ML-r2SCAN+U gives CrVTeO6 in P42nm a conduction-band effective mass of 3 mₑ.
ML-r2SCAN+rVV10 gives BaSb2S4 in Fdd2 a conduction-band effective mass of 0.8 mₑ.
ML-r2SCAN+rVV10 gives Be2In3Fe6Ag3Te14 in I-42m a conduction-band effective mass of 2.4 mₑ.
ML-r2SCAN gives Ti2Al2Mo2O9 in C2/c a conduction-band effective mass of 5 mₑ.
ML-r2SCAN gives pyrochlore Gd2Sn2O7 a conduction-band effective mass of 0.4 mₑ.
ML-r2SCAN+rVV10 gives K9Ba3Cu6Sb4As2 in Pm a conduction-band effective mass of 0.8 mₑ.
ML-r2SCAN+rVV10 gives TlCaSCl in R3m a conduction-band effective mass of 0.9 mₑ.
ML-r2SCAN+U predicts that Ag2NiCoF7 in Imma has a conduction-band effective mass of 5 mₑ.